tetragonal SSe2 (I4122) by ML-DFT (r2SCAN) → highest longitudinal piezoelectric constant e 0.00 C/m2
hexagonal yttrium manganese indium sulfide (Y3MnInS7) (P63) by ML-r2SCAN and HSE06 → highest longitudinal piezoelectric constant e 0.88 C/m2
hexagonal WZrSeO3 (P-6m2) by ML-r2SCAN+rVV10 and r2SCAN → highest longitudinal piezoelectric constant e 0.23 C/m2
AgBr (C2) by ML-DFT (r2SCAN) → highest longitudinal piezoelectric constant e 0.35 C/m2
tetragonal hafnium zirconium platinum antimonide (Hf2ZrPt4Sb4) (I-42m) by ML-DFT (r2SCAN) → highest longitudinal piezoelectric constant e 0.04 C/m2
monoclinic RbSc(IO3)4 (C2) by ML-DFT (r2SCAN) → highest longitudinal piezoelectric constant e 0.94 C/m2
tetragonal chromium zirconium niobium oxide (CrZrNbO6) (P42nm) by ML-r2SCAN+U and HSE06 → highest longitudinal piezoelectric constant e 0.61 C/m2
NiCoV4O12 (P1) by ML-r2SCAN+U and HSE06 → highest longitudinal piezoelectric constant e 0.10 C/m2